An Ag-for-P substitution in BaMg2P2 (P-3m1, no. 164) (at the defect's most favorable μ limit) was studied in ML-r2SCAN+rVV10 with HSE06 band edges (remark: further charges may be stable), where its E_form (EF at midgap) equals 2.08 eV.
Al on Si's site in Si2ON2 (Ima2) was studied in ML-r2SCAN with HSE06 band edges (remark: further charges may be stable), where its (−1/0) acceptor level above the valence band equals 1.23 eV.
amorphous Ge32S46Se22 was studied in ML-r2SCAN+rVV10 (remark: a learned potential made the glass), where its Young's modulus equals 14.7 GPa.
Within ML-DFT-r2SCAN, a-Sn0.57Al0.31Mg0.12O1.725 (remark: a learned potential made the glass) is found to have a low-frequency dielectric constant of 12.7.
a cubic LaMg2(100) contact to tetragonal Pb2ZrTiO6(100) [perovskite (110)] was studied in ML-r2SCAN+rVV10 with HSE06 band edges (remark: this method failed a lab check), where its n-type SBH equals 0.45 eV.
the In0.875Ga0.125As0.375P0.625/AlGaAs (25% Al) interface (substrate: InP(001)) was studied in ML-HSE06 + SOC (remark: this method failed a lab check), where its Ev(In0.875Ga0.125As0.375P0.625) - Ev(Al0.25Ga0.75As) equals -0.26 eV.
Mg3Zr4N7 (R3) was studied in ML-DFT-r2SCAN, where its bulk elastic modulus equals 209 GPa.
Within ML-HSE06 + SOC, the In0.8125Ga0.1875As0.8125Sb0.1875/InAlSb (43.75% In) interface (substrate: GaAs(001)) (remark: this method failed a lab check) is found to have an Ec(In0.4375Al0.5625Sb) - Ec(In0.8125Ga0.1875As0.8125Sb0.1875) of 0.49 eV.
Within ML-HSE06 + SOC, the InP/AlAsP (50% P) interface (substrate: GaP0.375Sb0.625(110)) (remark: this method failed a lab check) is found to have an Ev(InP) - Ev(AlAs0.5P0.5) of 0.09 eV.
Within ML-DFT-r2SCAN, Sc5Rh4Cu (P4/mmm, no. 123) is found to have a bulk elastic modulus of 136 GPa.
The (10-1) surface of Ta2CoO3 (C2/m) was studied in ML-DFT-r2SCAN, where its work function φ equals 3.82 eV.
Within ML-r2SCAN+rVV10 with HSE06 band edges, a Mg-for-Ga substitution in Ga4Sb3As (I-42m, no. 121) (remark: further charges may be stable) is found to have a (−1/0) acceptor level above the valence band of 0.01 eV.
Within ML-r2SCAN+rVV10, amorphous Nb61Ta24Sn15 oxide (remark: a learned potential made the glass) is found to have a material density of 5.26 g/cc.
Within ML-DFT-r2SCAN, a neutral F vacancy in Ge(PO4)F (Pnma, no. 62) (F-rich) is found to have an energy of formation of 5.15 eV.
Within ML-DFT-r2SCAN, Na4Se3S (P-43m, no. 215) (at T = 300 K) is found to have a κL (isotopically pure) of 1.00 W/(m K).
Within ML-DFT-r2SCAN, Zr6Cu2Ir9Pd4 (P3m1, no. 156) is found to have an estimated E_gap of 0.00 eV.
Within ML-r2SCAN+rVV10 with HSE06 band edges, monolayer MoSSe (Se side down) on VSe2 (remark: this method failed a lab check) is found to have an n-type SBH of 1.45 eV.
Within ML-r2SCAN+rVV10, a Rh(001) coating on TaB(101) (remark: this method failed a lab check) is found to have a separation work of 5.26 J/m2.
Within ML-DFT-r2SCAN, a (510)-oriented Ga3Al7 surface (C2/m, no. 12) is found to have a surface energy γ of 0.70 J/m2.
a (011)-oriented MgGe2O5 surface (Pnma, no. 62) was studied in ML-DFT-r2SCAN, where its ionization energy equals 7.51 eV.
Within an ML model of a dielectric-dependent hybrid + SOC, the BaHf0.75Ti0.25O3/Sr0.5Pb0.5TiO3 interface (substrate: BaTiO3(001)) (remark: this method failed a lab check) is found to have an Ec(Sr0.5Pb0.5TiO3) - Ec(BaHf0.75Ti0.25O3) of -0.70 eV.
Within ML-DFT-r2SCAN, ZrPtNi (Cmcm, no. 63) is found to have a bulk elastic modulus of 188 GPa.
Within an ML model of a dielectric-dependent hybrid + SOC, β-AlLuO3/β-Al1.25Ga0.75O3 on β-Al0.5Ga1.5O3(001) (remark: this method failed a lab check) is found to have an Ev(β-AlLuO3) - Ev(β-Al1.25Ga0.75O3) of 0.42 eV.
Within ML-DD-r2SCANH with spin-orbit coupling, LuP5O14 (C2/c) is found to have an estimated E_gap of 10.06 eV.